A fitted model's guesses for materials that may not exist (not simulated directly)

ML-r²SCAN run on non-crystalline Si–As–S (23 at.% Si, 22 at.% As and 55 at.% S) (remark: a learned potential made the glass) finished: static dielectric constant ε_0 = 6.12
ML-r²SCAN run on non-crystalline (Hf0.98Zr0.02)O2 (remark: a learned potential made the glass) finished: static dielectric constant ε_0 = 19.4
ML-r²SCAN run on amorphous P56Hf39Si5 oxynitride with 60% N (remark: a learned potential made the glass) finished: static dielectric constant ε_0 = 12.5
ML-r²SCAN run on amorphous Al61Lu21Si12Ta6 oxide (remark: a learned potential made the glass) finished: static dielectric constant ε_0 = 9.6
ML-r²SCAN run on non-crystalline SiZnBWOx (Si:Zn:B:W = 37:27:22:14) (remark: a learned potential made the glass) finished: static dielectric constant ε_0 = 6.19
ML-r²SCAN run on amorphous Y50Zr38Se12 oxide (remark: a learned potential made the glass) finished: static dielectric constant ε_0 = 19.8
ML-r²SCAN run on amorphous Al26As40Se34 (remark: a learned potential made the glass) finished: static dielectric constant ε_0 = 11.4
ML-r²SCAN run on non-crystalline Si-Nb-O-N (cation ratio Si:Nb = 70:30, N/(N+O) = 0.85) (remark: a learned potential made the glass) finished: static dielectric constant ε_0 = 13.2